Machine-learned estimates follow: all values approximate what the named method would give, and none is a calculation or measurement. Some random noise has been added.

For the Na_i defect at the boundary between Si(111) and a film of CuAl (remark: an idealized interface), the best-site segregation energy (interface minus semiconductor interior) at the ML-r2SCAN level of theory is about -0.7 eV.
With exchange and correlation described by ML-r2SCAN, the interfacial work of separation for a film of W(110) on B-type pentoxide-type Nb2O5(111) with an amount of F equivalent to 3/4 ML at the interface (remark: not checked against measurements) is 0.2 J/m².
For the interstitial trapping energy for interstitial Hf trapped by a vacancy whose nearest neighbours include three N in silicon (remark: all defects neutral), the ML-HSE06 value is 2.33 eV.
Based on ML-r2SCAN, the work of separation (relaxed, with the impurity staying on whichever surface gives the lower energy) for Sn(100) bonded to ε-TaN-type TaN(11-20) with B at 0.58 monolayer coverage in between (remark: not checked against measurements) is estimated at 1.2 J/m².
Based on ML-HSE06, the pair binding strength (energy by which the neutral pair lies below its separate neutral constituents) for the Ag interstitial taken up by the Ti vacancy in anatase TiO2 is estimated at about 5.3 eV.
For the dopant segregation energy for interstitial F at the C49-TiSi2/Ge(110) interface (remark: an idealized interface), the ML-r2SCAN value is about -2.1 eV.
Note that the ML-HSE06 neutral-state binding energy for the Sr vacancy directly beside a single Te atom replacing O in SrTiO3 (I4/mcm) is about 3.4 eV.
The ML-HSE06 value of the pairwise binding energy for one Hf atom in place of a host Ge atom and substitutional Y side by side in germanium (remark: all defects neutral) is about 2.2 eV.
Next is the W_i defect where Bi (arsenic type) meets Si(111) (remark: an idealized interface), where ML-r2SCAN puts the interface segregation energy (lowest-energy interface site minus semiconductor bulk site) at -0.7 eV.
Question: For the Zn(0001)-on-molybdenum disilicide-type MoSi2(110) interface carrying Ti at 3/4 monolayer coverage (remark: not checked against measurements), what is the separation energy per unit area (after relaxation, impurity kept on the side that minimizes the energy) in ML-r2SCAN? Answer: about 2.81 J/m2.
With ML-r2SCAN+rVV10, the relaxed interfacial work of separation for Ir(111)/V-ended aluminium diboride-type VB2(0001) with 1.3e15 Cl atoms per square centimetre between film and substrate (remark: this method has passed no lab check, and failed one on pairs that react) is about 0.40 J/m².
[ML-HSE06] The defect-pair binding energy (all species neutral, positive for attraction) for one W atom in an interstitial position and the B_i defect on neighbouring sites in Hf0.5Zr0.5O2 in hafnia's polar orthorhombic form, with Hf and Zr in alternate (001) planes is 0.3 eV.
For the total association energy (energy released when the vacancy and all dopants come together, all species neutral) for the vacancy-centred B2AsV cluster in germanium, the ML-HSE06 value is about 1.73 eV.
Result for Bi(0001) deposited over H at an areal density of 6.9 nm^-2 on tungsten carbide-type TaN(10-10) (remark: this method has passed no lab check, and failed one on pairs that react), ML-r2SCAN+rVV10 level, work of separation (relaxed, with the impurity staying on whichever surface gives the lower energy): 0.40 J/m².
Property: film-substrate work of separation (including relaxation, with the impurity remaining on the surface where it is more stable); system: Ag(111) deposited over 3/4 ML of F on Ca-ended orthorhombic perovskite-type CaSnO3(010) (remark: not checked against measurements); ML-r2SCAN value: 1.07 J/m².
With ML-r2SCAN, the interfacial segregation energy (energy at the preferred interface site, taking the semiconductor interior as zero) for HfGa3 on Si(110) with the Ag interstitial at the interface (remark: an idealized interface) is -1.8 eV.
